# Approximate values from a learned model for possibly hypothetical materials

Compound  Symmetry  System  Theory  Remark  Result
Sr$_6$Si$_2$B$_8$O$_3$  P2$_1$/m, monoclinic  -  ML-r2SCAN+rVV10  -  hole effective mass m$_h$* 0.5 m₀
Zr$_4$BP$_3$ (210) surface  Pm$\bar{3}$m, cubic  -  ML-BEEF-vdW, on RPBE's structures  -  adsorption energy ΔE$_{ads}$ of OH calculated with the BEEF-vdW functional -1.5 eV
TiP$_2$S$_6$(100) with a Pt$_2$Si(112) overlayer  -  -  ML-r2SCAN+rVV10 with HSE06 band edges  this method failed a lab check  barrier height Φ$_{Bn}$ 0.7 eV
Ge$_8$BiAs$_7$  F$\bar{4}$3m, cubic  As/Bi site exchange, charge: 0  ML-r2SCAN  -  defect formation energy E$_{form}$ of a closely spaced antisite pair -0.3 eV
FeGe on Si(001)  -  -  ML-r2SCAN with HSE06 band edges  this method failed a lab check  barrier height Φ$_{Bn}$ 0.5 eV
amorphous Si83Al17 oxynitride with 47% N  -  -  ML-r2SCAN+rVV10  a learned potential made the glass  gravimetric density 2.8 g/cc
InP3 on InGaAs2(110)  -  -  ML-r2SCAN with HSE06 band edges  this method failed a lab check  barrier height Φ$_{Bn}$ 0.0 eV
a-ZrO$_2$/largely disordered CdZr interface, with 4.5 interfacial O atoms per nm²  -  -  ML-r2SCAN  a learned potential made the glass  ideal work of separation with unrelaxed surfaces 3.9 J m-2
Ca$_2$LaIr  P3m1, trigonal  -  ML-r2SCAN  -  plasma energy 2.1 eV
Bi$_{0.77}$Zn$_{0.23}$O$_{1.38}$ glass  -  -  ML-r2SCAN+rVV10  a learned potential made the glass  ΔE$_f$ -1.3 eV per atom
Pt(100)/SnS$_2$ monolayer contact  -  -  ML-r2SCAN+rVV10 with HSE06 band edges  this method failed a lab check  barrier height Φ$_{Bn}$ 0.4 eV
GaAsSb (Sb content 56.25%)/ZnTe heterojunction (substrate: In$_{0.25}$Al$_{0.75}$As(001))  -  -  ML-HSE06 + spin-orbit coupling  this method failed a lab check  VBM of GaAs$_{0.4375}$Sb$_{0.5625}$ relative to ZnTe 0.4 eV
ZrSnGe7Te8  P-3c1  Ge and Te on each other's sites, charge: 0  ML-r2SCAN+rVV10  -  defect formation energy E$_{form}$ of a closely spaced antisite pair 1.0 eV
Sb(0001)/BaWO$_4$(001) stack  -  -  ML-r2SCAN+rVV10 with HSE06 band edges  -  barrier height Φ$_{Bn}$ 2.6 eV
Mn$_3$H$_{10}$C$_8$N$_8$O$_{10}$  C2/c, monoclinic  -  ML-r2SCAN+rVV10  -  hole effective mass m$_h$* 18 m₀
AlGaSb$_2$  Fddd, orthorhombic  -  ML-r2SCAN+rVV10  -  mean linear CTE at 300 K 6 10⁻⁶/K